# Output of a DFT surrogate for known or invented materials

compound  symmetry  system  method  remark  result
R-3 MnTiO3(0001) on P63/mmc AgCoO2(0001)  -  -  ML-r²SCAN+rVV10  this method failed a lab check  work of separation 1.8 J/m²
trigonal Fr₂PuF₆  P-3m1  -  ML-r2SCAN  -  hole mass 48 m_e
PuMnFeSiGe  P-62m  -  ML-r2SCAN  -  formation energy -0.5 eV/atom
a-Si₀.₄₈Al₀.₃₉Hf₀.₁₃O₁.₈  -  -  ML-r²SCAN+rVV10  a learned potential made the glass  density 3.5 g/cm³
a-Si₀.₆₆Al₀.₃₄O₁.₈₃  -  -  ML-HSE06  a learned potential made the glass  predicted gap with tail states 5.9 eV
triclinic Ti₂MnZnO₆  P1  -  ML-HSE06  -  electronic permittivity 5.0
triclinic Sr₃Ge₂O₇  P-1  -  ML-r²SCAN+rVV10  -  hole mass 10 m_e
monoclinic Rb₃HClF  P2₁/m  -  ML-r²SCAN+rVV10  -  hole mass 10 m_e
cubic LaTe (100)/orthorhombic Sb₂S₃ (100) contact  -  -  ML-r²SCAN+rVV10 with HSE06 band edges  this method failed a lab check  electron barrier 0.2 eV
monoclinic Lu₃AlO₆  P2₁/m  -  ML-r²SCAN+rVV10  -  bulk modulus 168 GPa
orthorhombic Sr₆GeN₂S  Pmn2₁  (012) slab  ML-r2SCAN  -  ionization potential 2.1 eV
monoclinic Cd₂Ge₂As₃P  C2  N_Ge  ML-HSE06  further charges may be stable  transition level above valence band (+1/0) 0.7 eV
Ba4SnO6  R-3c  neutral O vacancy, O-rich  ML-r2SCAN  -  formation energy 4.8 eV
SrAu/a-HfO₂ interface  -  -  ML-r2SCAN  a learned potential made the glass; this method failed a lab check  effective work function 3.3 eV
orthorhombic Mg₂HgZnTe₄  Pbcn  -  ML-r2SCAN  -  electronic permittivity by r2SCAN 6.7
Cu (100)/1L ZrS₃  -  -  ML-r²SCAN+rVV10 with HSE06 band edges  this method failed a lab check  electron barrier 0.2 eV